The following values are all machine-learning estimates of the named functional's results, rather than calculations or measurements. Some random noise has been added.

For CrB-type YSi(010) covered first with B at 12.9 atoms per nm² and then with Sr(001) (remark: not checked against measurements), ML-estimated r2SCAN gives the work of separation (relaxed separated slabs minus the joined interface, per unit area, with the impurity on its preferred side) as 1.6 J/m².
At the ML-estimated HSE06 level, the interstitial detachment energy (cost of moving the added interstitial far from the cluster, all species neutral) for the complex formed when interstitial C joins the vacancy-centred Al3V cluster in silicon is 5.34 eV.
Result for hexagonal La2O3 containing the La vacancy and a single Ni interstitial as nearest neighbours, ML-estimated HSE06 level, neutral-pair binding energy: 6.07 eV.
For the relaxed interfacial work of separation for the interface between Pb(111) and X1 oxyorthosilicate-type La2SiO5(100) containing B at 7.6 atoms per nm² (remark: this method failed a lab check: a work of adhesion's change between two substrates), the ML-estimated r2SCAN+rVV10 value is 1.2 J/m2.
